Surrogate-model predictions

## α-quartz GeO₂ (space group P3₁21, trigonal), (Nb_Ge–Ti_Ge) defect complex
estimated HSE06 results
binding energy (Fermi energy at mid-gap, energy cost of separating the pair): 0.17 eV